Estimated by a model fitted to DFT

surrogate r2SCAN+rVV10 predicts that tetragonal LaCuOSe (102) deposited on orthorhombic Sr$_{3}$Sn$_{2}$O$_{7}$ (100) has a work of separation of 1.1 J/m².
surrogate r2SCAN+rVV10 gives B2 ErMg (100) deposited on rhombohedral Bi$_{2}$GeTe$_{4}$ (0001) (remark: this method failed a lab check: work of separation) a work of separation of 2.4 J/m².
surrogate r2SCAN+rVV10 predicts that cubic CoGa (110) deposited on tetragonal CuInS$_{2}$ (110) (remark: this method failed a lab check: work of separation) has a work of separation of 1.2 J/m².
surrogate r2SCAN+rVV10 gives R-3m PtTe(0001) on I4/mcm W5Si3(100) a work of separation of 1.4 J/m².
surrogate r2SCAN+rVV10 predicts that Be (0001)/Al$_{2}$O$_{3}$ (100) (β-gallia type) (remark: this method failed a lab check: a work of adhesion's change between two substrates) has a work of separation of 0.4 J/m².
surrogate r2SCAN+rVV10 gives Ce (001)/MnP-type NiSi (111) (remark: this method has passed no lab check, and failed one on pairs that react) a work of separation of 3.2 J/m².
surrogate r2SCAN+rVV10 predicts that tetragonal Hf$_{3}$Si$_{2}$ (100) deposited on tetragonal YSi$_{2}$ (101) has a work of separation of 3 J/m².
surrogate r2SCAN+rVV10 predicts that CoAl (110)/wolframite-type ZnWO$_{4}$ (010) (remark: this method failed a lab check: a work of adhesion's change between two substrates) has a work of separation of 1.2 J/m².
surrogate r2SCAN+rVV10 predicts that P63/mmc Os(10-10) on Fm-3m Ca(100) has a work of separation of 2.8 J/m².
surrogate r2SCAN+rVV10 gives tetragonal TiH$_{2}$ (101) deposited on cubic MgPd (110) a work of separation of 1.9 J/m².
surrogate r2SCAN+rVV10 gives P41212 Ti5Si4(101) on Pm-3n V3Si(100) a work of separation of 4.1 J/m².
surrogate r2SCAN+rVV10 gives cubic Ir (110) deposited on α-CdP$_{2}$ (100) (remark: this method failed a lab check: work of separation) a work of separation of 2.9 J/m².
surrogate r2SCAN+rVV10 gives Ca(111) on W-ended WC(0001) (tungsten carbide structure) (remark: this method has passed no lab check, and failed one on pairs that react) a work of separation of 2.3 J/m².
surrogate r2SCAN+rVV10 predicts that NaTl-type LiGa (110) deposited on monoclinic Co$_{2}$Al$_{9}$ (001) has a work of separation of 2 J/m².
surrogate r2SCAN+rVV10 gives rhombohedral KLaS$_{2}$ (0001) deposited on trigonal SnS$_{2}$ (0001) a work of separation of 0.3 J/m².
surrogate r2SCAN+rVV10 gives body-centered tetragonal In (110) deposited on hexagonal Pt$_{2}$Ge (10$\bar{1}$0) a work of separation of 2.3 J/m².
surrogate r2SCAN+rVV10 gives Fe (110)/scheelite-type SrMoO$_{4}$ (001) (remark: this method failed a lab check: a work of adhesion's change between two substrates) a work of separation of 1.2 J/m².
surrogate r2SCAN+rVV10 predicts that orthorhombic Sr$_{2}$PdO$_{3}$ (001) deposited on hexagonal SrIn$_{2}$P$_{2}$ (0001) has a work of separation of 0.9 J/m².
surrogate r2SCAN+rVV10 predicts that rhombohedral RbHoS$_{2}$ (0001) deposited on rhombohedral KDyS$_{2}$ (0001) has a work of separation of 1.3 J/m².
surrogate r2SCAN+rVV10 predicts that I4/mmm MoSi2(001) on P42/mnm Ti2N(110) has a work of separation of 4.3 J/m².
surrogate r2SCAN+rVV10 predicts that hexagonal VP (10$\bar{1}$0) deposited on Td-WTe$_{2}$ (001) has a work of separation of 0.4 J/m².
surrogate r2SCAN+rVV10 gives tetragonal CdSnAs$_{2}$ (100) deposited on cubic CdS (110) a work of separation of 0.5 J/m².
surrogate r2SCAN+rVV10 predicts that hexagonal Ti (10$\bar{1}$0) deposited on orthorhombic BaAg$_{2}$ (011) has a work of separation of 2.1 J/m².
surrogate r2SCAN+rVV10 predicts that hexagonal TaSi$_{2}$ (10$\bar{1}$0) deposited on trigonal TiTe$_{2}$ (0001) has a work of separation of 1.3 J/m².
surrogate r2SCAN+rVV10 gives hexagonal YB$_{2}$ (10$\bar{1}$1) deposited on skutterudite IrSb$_{3}$ (110) (remark: this method failed a lab check: work of separation) a work of separation of 2.3 J/m².
surrogate r2SCAN+rVV10 predicts that rhombohedral KSmS$_{2}$ (10$\bar{1}$1) deposited on tetragonal ZnGeP$_{2}$ (110) has a work of separation of 0.5 J/m².
surrogate r2SCAN+rVV10 predicts that orthorhombic Sr$_{2}$Nb$_{2}$O$_{7}$ (010) deposited on fluorite-type HgF$_{2}$ (100) has a work of separation of 0.9 J/m².
surrogate r2SCAN+rVV10 gives cubic LaRh$_{2}$ (100) deposited on hexagonal Hf (0001) a work of separation of 4.1 J/m².
surrogate r2SCAN+rVV10 predicts that vacancy-ordered double perovskite Cs$_{2}$ZrCl$_{6}$ (100) deposited on monoclinic TaON (100) has a work of separation of 0.3 J/m².
surrogate r2SCAN+rVV10 predicts that Sn (100)/rhombohedral perovskite-type LaAlO$_{3}$ (11$\bar{2}$0) (remark: this method failed a lab check: a work of adhesion's change between two substrates) has a work of separation of 0.7 J/m².
surrogate r2SCAN+rVV10 predicts that cubic LaPt$_{2}$ (111) deposited on tetragonal PbTiO$_{3}$ (100) (remark: this method failed a lab check: work of separation) has a work of separation of 2.6 J/m².
surrogate r2SCAN+rVV10 predicts that R-3m CuRhO2(01-12) on Fm-3m RbCl(100) has a work of separation of 0.6 J/m².